Estimates for ideal, clean interfaces

Task: estimate the ML-estimated r2SCAN+rVV10 result for the TiC(001)/Ni(001) interface (remark: this method has passed no lab check, and failed one on pairs that react).
Answer: work of separation 3.6 J/m²

Task: estimate the ML-estimated r2SCAN+rVV10 result for cubic Ni3Si(110)/cubic V3Ge(110).
Answer: work of separation 6.3 J/m²

Q: What does ML-estimated r2SCAN+rVV10 give for Fm-3m ZrN(100) on Pnma SrZnO2(100) (remark: this method failed a lab check: work of separation)?
A: The work of separation is 1.3 J/m².

Q: What does ML-estimated r2SCAN+rVV10 give for hexagonal NbN(10-10)/cubic TaC(100)?
A: The work of separation is 1.3 J/m².

Q: What does ML-estimated r2SCAN+rVV10 give for hexagonal Ti2AlC(0001)/orthorhombic Na2PtO2(011) (remark: this method failed a lab check: work of separation)?
A: The work of separation is 2.4 J/m².

Q: What does ML-estimated r2SCAN+rVV10 give for tetragonal Pt2Si(101)/cubic Nb3Te(110)?
A: The work of separation is 4.4 J/m².

Q: What does ML-estimated r2SCAN+rVV10 give for cubic NdMg2(100)/tetragonal Sr2TiO4(001) (remark: this method failed a lab check: work of separation)?
A: The work of separation is 1.5 J/m².

Q: What does ML-estimated r2SCAN+rVV10 give for cubic HoS(100)/monoclinic TaAs2(20-1)?
A: The work of separation is 1.5 J/m².